Estimates for ideal, clean interfaces

Task: estimate the ML-estimated r²SCAN+rVV10 result for Y (0001) in contact with BaO (110) (remark: this method failed a lab check: a work of adhesion's change between two substrates).
Answer: work of interfacial separation per unit area 1.5 J/m^2

Task: estimate the ML-estimated r²SCAN+rVV10 result for YCu5 (11-21) with a Sr (10-10) overlayer.
Answer: interface separation energy 1.7 J/m^2

Task: estimate the ML-estimated r²SCAN+rVV10 result for MoGe2 (100) with a ScTe (10-10) overlayer.
Answer: interface separation energy 1.1 J/m^2

Task: estimate the ML-estimated r²SCAN+rVV10 result for ZrC (100) with a NdHg (110) overlayer.
Answer: interface separation energy 1.9 J/m^2

Task: estimate the ML-estimated r²SCAN+rVV10 result for InBi (001) with a Fe2B (001) overlayer.
Answer: interface separation energy 1.4 J/m^2

Q: What does ML-estimated r²SCAN+rVV10 give for Pnma TiSi(001) on Cmcm YGe(001)?
A: The interface separation energy is 1.8 J/m^2.

Q: What does ML-estimated r²SCAN+rVV10 give for Cr3C2 (101) with an Au (110) overlayer?
A: The interface separation energy is 3 J/m^2.

Task: estimate the ML-estimated r²SCAN+rVV10 result for Fm-3m Al(100) on Pnma K2SO4(001) (remark: this method failed a lab check: work of separation).
Answer: interface separation energy 0.2 J/m^2

Q: What does ML-estimated r²SCAN+rVV10 give for SrMg2As2 (0001) with an YbHg (110) overlayer (remark: this method failed a lab check: work of separation)?
A: The interface separation energy is 1.3 J/m^2.

Task: estimate the ML-estimated r²SCAN+rVV10 result for CoSi2 (111) with a ScAl3 (111) overlayer.
Answer: interface separation energy 2.6 J/m^2

Q: What does ML-estimated r²SCAN+rVV10 give for P-3m1 PtTe2(0001) on P63/mmc ScTe(10-13)?
A: The interface separation energy is 1.4 J/m^2.

Q: What does ML-estimated r²SCAN+rVV10 give for AlInAs2 (001) [zincblende (100)] with a cubic ZnS (100) overlayer?
A: The interface separation energy is 0.8 J/m^2.

Q: What does ML-estimated r²SCAN+rVV10 give for BeSe (100) with an AlTi4N3 (0001) overlayer (remark: this method failed a lab check: work of separation)?
A: The interface separation energy is 2.1 J/m^2.

Q: What does ML-estimated r²SCAN+rVV10 give for Cu (100) with an Yb (110) overlayer?
A: The interface separation energy is 2.1 J/m^2.

Task: estimate the ML-estimated r²SCAN+rVV10 result for SnTe (100) with a PtSn (10-11) overlayer (remark: this method failed a lab check: work of separation).
Answer: interface separation energy 1.6 J/m^2

Task: estimate the ML-estimated r²SCAN+rVV10 result for TbMg (110) with an Ir (100) overlayer.
Answer: interface separation energy 4.6 J/m^2

Q: What does ML-estimated r²SCAN+rVV10 give for ZnO (10-10) with a hexagonal C (0001) overlayer (remark: this method failed a lab check: work of separation)?
A: The interface separation energy is 0.4 J/m^2.

Q: What does ML-estimated r²SCAN+rVV10 give for BaI2 (101) with an Au (110) overlayer (remark: this method failed a lab check: work of separation)?
A: The interface separation energy is 0.7 J/m^2.

Task: estimate the ML-estimated r²SCAN+rVV10 result for RbHgF3 (110) with a GaP (110) overlayer.
Answer: interface separation energy 1.7 J/m^2

Q: What does ML-estimated r²SCAN+rVV10 give for Tl(0001) on Ga2O3(11−20) (corundum structure) (remark: this method failed a lab check: a work of adhesion's change between two substrates)?
A: The work of interfacial separation per unit area is 0.7 J/m^2.

Q: What does ML-estimated r²SCAN+rVV10 give for Sm2O2Se (01-11) with a TlInSe2 (110) overlayer?
A: The interface separation energy is 0.5 J/m^2.

Q: What does ML-estimated r²SCAN+rVV10 give for Ti4O5 (001) with an Au (100) overlayer?
A: The interface separation energy is 2.1 J/m^2.

Task: estimate the ML-estimated r²SCAN+rVV10 result for TbZn (100) with a V3Sn (100) overlayer.
Answer: interface separation energy 3.5 J/m^2

Q: What does ML-estimated r²SCAN+rVV10 give for Mo2C (010) with an Os (10-11) overlayer?
A: The interface separation energy is 5.5 J/m^2.

Task: estimate the ML-estimated r²SCAN+rVV10 result for Pt2Si (112) with a Ti8Se3 (20-1) overlayer.
Answer: interface separation energy 4.3 J/m^2

Task: estimate the ML-estimated r²SCAN+rVV10 result for Fm-3m K2SiF6(111) on I4/mmm KAgO(101).
Answer: interface separation energy 0.2 J/m^2

Q: What does ML-estimated r²SCAN+rVV10 give for Fm-3m TiN(100) on I4/mcm Fe2B(211)?
A: The interface separation energy is 2.3 J/m^2.

Q: What does ML-estimated r²SCAN+rVV10 give for Pt(001) on MoSi-ended Mo3Si(001) (A15 structure) (remark: this method has passed no lab check, and failed one on pairs that react)?
A: The work of interfacial separation per unit area is 4.9 J/m^2.

Task: estimate the ML-estimated r²SCAN+rVV10 result for Im-3m Li(111) on P63/mmc Ti3SiC2(0001).
Answer: interface separation energy 2.5 J/m^2

Task: estimate the ML-estimated r²SCAN+rVV10 result for CrB4 (101) with a Zr3Ge (100) overlayer.
Answer: interface separation energy 3.8 J/m^2

Q: What does ML-estimated r²SCAN+rVV10 give for Nd2O2Se (0001) with a BaI2 (001) overlayer?
A: The interface separation energy is 0.4 J/m^2.

Q: What does ML-estimated r²SCAN+rVV10 give for GdAlO3 (110) with a Ta2C (0001) overlayer (remark: this method failed a lab check: work of separation)?
A: The interface separation energy is 2.1 J/m^2.